ML-r2SCAN+U gives the neutral Sr vacancy (V_Sr) in orthorhombic MoO₇P₂Sr (space group No. 33) (Sr-rich) a ΔEf of 7.0 eV.